Predictions of a model fitted to DFT (not first-principles results)

Compound & Symmetry & Case & Theory & Isotopically pure lattice thermal conductivity [W/(m K)] \\
\hline
Ca2Gd(CO3)2F3 & Pbcn & temp. 300 K & ML-DFT (r2SCAN) & 1.71 \\